Estimates for ideal, clean interfaces

ML-r²SCAN+rVV10 predicts that the dysprosium(10-10) [P63/mmc]/RbTmS2(0001) [R-3m] interface (remark: this method failed a lab check: work of separation) has a work of separation of 1.04 J m-2. ML-r²SCAN+rVV10 predicts that I4/mcm CoSn2(100) on P63/mmc Ta2AlC(0001) has a work of separation of 3.01 J m-2. ML-r²SCAN+rVV10 gives the lanthanum(0001) [P63/mmc]/tantalum diantimonide (10-1) [C2/m] interface a work of separation of 2.39 J m-2. ML-r²SCAN+rVV10 predicts that Pm-3m LuPd(111) on I4mm Pb2ZrTiO6(110) [perovskite (100)] (remark: this method failed a lab check: work of separation) has a work of separation of 2.48 J m-2. ML-r²SCAN+rVV10 gives Pm-3m RbAu(110) on Pbam Bi2Al4O9(010) a work of separation of 0.74 J m-2. ML-r²SCAN+rVV10 predicts that the terbium arsenide (100) [Fm-3m]/barium calcium tungstate (110) [I4/m] interface (remark: this method failed a lab check: work of separation) has a work of separation of 1.46 J m-2. ML-r²SCAN+rVV10 gives the beryllium(10-11) [P63/mmc]/strontium zirconate (100) [Pm-3m] interface (remark: this method failed a lab check: work of separation) a work of separation of 1.68 J m-2. ML-r²SCAN+rVV10 predicts that the diplatinum silicide (101) [I4/mmm]/iridium oxide (100) [P42/mnm] interface has a work of separation of 2.03 J m-2.